Rough figures, taken from calculations and perturbed at random

At the approximate HSE06 level, Sc on Si's site next to interstitial O in 4H-SiC in P63mc (remark: at or just beyond a band edge in HSE06) shows a transition level for +2/+1 relative to the VBM of -0.1 eV.
According to approximate HSE06, La at a site normally held by Zr immediately neighbouring one Y atom in place of a host Zr atom in HfZrO4 in Pc (an ordered alloy) (remark: the host may rearrange around La_Zr–Y_Zr(+2); the host may rearrange around La_Zr–Y_Zr(+1)) has a transition level above valence band (+2/+1) of 0.47 eV.
According to approximate HSE06, the 0 state of Mo_int in ZnS in F-43m (zinc-blende) (remark: At the highest saddle the closed shell isn't the lowest electronic state; If the spin changes on the way, to 4 unpaired electrons, the barrier in r2SCAN could be as low as 0.73 eV; If the spin changes on the way, to 4 unpaired electrons, the barrier in HSE06 could be as low as 0.77 eV; If the spin changes on the way, to 2 unpaired electrons, the barrier in r2SCAN in the smaller cell could be as low as 1.20 eV) has a migration enthalpy (in all three dimensions) of 2.3 eV.
At the approximate HSE06 level, a complex of Fe replacing a Ga atom and P replacing a N atom in wurtzite GaN in P63mc shows a binding energy (positive if they attract) (Fe_Ga(-1) + P_N(0) → Fe_Ga–P_N(-1)) of -0.08 eV.
According to approximate HSE06, the nearest-neighbour configuration of one Ca atom in place of a host Al atom and Ga occupying one Al site in corundum (Al2O3) has a transition level above valence band (+1/0) of 0.64 eV.
According to approximate HSE06, Cl on the Se site next to a missing Zn atom in zinc-blende ZnSe in F-43m (remark: the host may rearrange around Cl_Se–v_Zn(+1)) has a binding energy of the pair in charge state +1 of 0.58 eV.
According to approximate HSE06, a vacant O site beside Si on the Y site in bixbyite Y2O3 has a transition level above valence band (+2/+1) of 3.93 eV.
According to approximate HSE06, the Mg_Zn-N_O pair in zincite (ZnO) has a charge-conserving binding energy for Mg_Zn(0) + N_O(0) → Mg_Zn–N_O(0) of -0.06 eV.
At the approximate HSE06 level, a complex of one Ca atom in place of a host Hf atom and the Nb_Hf substitutional defect at nearest-neighbour separation in monoclinic HfO2 shows a binding energy (positive if they attract) (Ca_Hf(-2) + Nb_Hf(+1) → Ca_Hf–Nb_Hf(-1)) of 0.59 eV.
At the approximate HSE06 level, the nearest-neighbour pair of a single Hf atom replacing Al and one H atom in an interstitial position in wurtzite AlN shows an association energy for Hf_Al(+1) + H_i(-1) → Hf_Al–H_i(0) of 1.1 eV.
At the approximate HSE06 level, the F_O-O_i pair in hexagonal La2O3 in P-3m1 (remark: the host may rearrange around F_O–O_i(+2); the host may rearrange around F_O–O_i(+1)) shows a thermodynamic +2/+1 level above the valence band of 0.56 eV.
According to approximate HSE06, La at a site normally held by Hf next to the Ti_Hf substitutional defect in hafnon (HfSiO4) has an energy of the +1/0 transition above the valence band top of 0.13 eV.
At the approximate HSE06 level, the N_P substitutional defect immediately neighbouring N at a site normally held by P in zinc-blende GaP in F-43m shows a binding energy (positive if they attract) (N_P(0) + N_P(0) → N_P–N_P(0)) of 0 eV.
According to approximate HSE06, B on Si's site next to interstitial Cr in silicon has a charge-conserving binding energy for B_Si(-1) + Cr_i(+1) → B_Si–Cr_i(0) of 0.27 eV.
According to approximate HSE06, a single Ti atom replacing Zr immediately neighbouring the C_O substitutional defect in monoclinic ZrO2 in P21/c has a distance of the +4/+2 level below the conduction band of 2.56 eV.
At the approximate HSE06 level, the Hf_Si-N_O pair in alpha-quartz SiO2 in P3221 shows a +2/+1 level, VBM-referenced of 1.46 eV.
At the approximate HSE06 level, the Hf_In-N_O complex in bixbyite In2O3 shows a stabilization energy of the pair in Hf_In(+1) + N_O(-1) → Hf_In–N_O(0) of 0.69 eV.
According to approximate HSE06, substitutional F on the O sublattice beside a F atom occupying an O site in cubic Sc2O3 has a transition level above valence band (-1/-2) of 5.36 eV.
At the approximate r2SCAN level, Ge hopping via vacancies in TaC in Fm-3m (rock-salt, on Ta's site, paired with a vacancy of Ta) (remark: The lowest form has the vacancy as far from the guest as the definition allows, so they may repel, and be kept together only by the definition) shows a hopping barrier for long-range diffusion (in all three dimensions) of 5.07 eV.
At the approximate HSE06 level, a complex of a Sn atom occupying a C site and a H atom at an interstitial site in diamond shows an energy of the 0/-1 transition above the valence band top of 3.64 eV.
According to approximate HSE06, a single O vacancy with one Mg atom in place of a host Ti atom as its nearest neighbour in rutile TiO2 in P42/mnm (remark: sensitive to the host's soft mode) has a binding energy (positive if they attract) (Fermi level at the host's own trapped electron's level) of -0.05 eV.
At the approximate HSE06 level, B on the Be sublattice paired with one F atom in place of a host O atom at nearest-neighbour distance in wurtzite BeO in P63mc (remark: B_Be–F_O(-4) can rearrange into a lower defect; B_Be–F_O(-4) may not be converged; B_Be–F_O can rearrange into a lower defect) shows a binding energy (positive if they attract) (B_Be(-3) + F_O(-1) → B_Be–F_O(-4)) of 1.3 eV.
At the approximate HSE06 level, the nearest-neighbour pair of the Te vacancy and substitutional Ag on the Cd site in zinc-blende CdTe shows a neutral-state association energy of 1.71 eV.
According to approximate HSE06, the nearest-neighbour configuration of one C atom in place of a host N atom and O substituting for N in sinoite (Si2N2O) (remark: C_N–O_N(0) has rearranged away from the named sites) has a +1/0 level relative to the VBM of 1.39 eV.
According to approximate HSE06, the V_Sn defect in the first coordination shell of Na on the Sn sublattice in α-SnO in P4/nmm has a binding energy (positive if they attract) (Fermi level at the valence band's top) of 0.03 eV.
At the approximate HSE06 level, vacancy-assisted Cl on O sites (with V_O) carrying total charge +1 in SnO2 (rutile) (remark: The lowest form has the vacancy as far from the guest as the definition allows, so they may repel, and be kept together only by the definition) shows an activation energy for migration (along [0 0 1]) of 3.96 eV.
According to approximate HSE06, W at a site normally held by Mo immediately neighbouring the H interstitial in bulk 2H-MoS2 has a thermodynamic charge transition level (0/-1) from the valence band of 1.1 eV.
According to approximate r2SCAN, Al migration by the vacancy mechanism in GaAs in F-43m (zinc-blende, on Ga's site, paired with a vacancy of Ga, charge -3) has a migration barrier (in all three dimensions) of 2.12 eV.
At the approximate HSE06 level, P atom at an interstitial site, q = +1 in zinc-blende GaSb shows a migration barrier (in all three dimensions) of 0.68 eV.
At the approximate HSE06 level, a vacancy of As next to a vacancy of B in cubic BAs in F-43m (remark: v_As–v_B(-1) can rearrange into a lower defect; v_As–v_B can rearrange into a lower defect; v_As(0) can rearrange into a lower defect) shows a binding energy for v_As(0) + v_B(-1) → v_As–v_B(-1) of 2.54 eV.
According to approximate HSE06, the In monovacancy immediately neighbouring a single Li atom replacing Zn in InGaZnO4 in P2/m (an ordered alloy) (remark: Li_Zn–v_In(0) can rearrange into a lower defect; the host may rearrange around Li_Zn–v_In(0); the host may rearrange around Li_Zn–v_In(-1); Li_Zn–v_In can rearrange into a lower defect) has a E(0/-1) − E_VBM of 1.23 eV.
According to approximate HSE06, a nearest-neighbor pair of the O vacancy and substitutional C on the O sublattice in beta-Ga2O3 in C2/m (remark: the host may rearrange around C_O–v_O(+4)) has a ε(+4/+2) above the valence band maximum of 1.73 eV.